Surrogate-model predictions

Within surrogate HSE06, Zn substituting for Zr as a nearest neighbour of Si on the Hf sublattice in Hf0.5Zr0.5O2 in hafnia's polar orthorhombic form, with Hf and Zr in alternate (001) planes (remark: shallow levels aren't counted) is found to have a position of the +1/0 level above the VBM of 0.95 eV.